Approximate values from a learned model for known or invented materials

ScSn$_2$C$_2$N(015) surface (Immm, #71) | ML-r2SCAN | electron work function: 4.23 eV
Cs2In2B2P4O16(OH)2 (P-1) | ML-r2SCAN | static dielectric constant: 6.35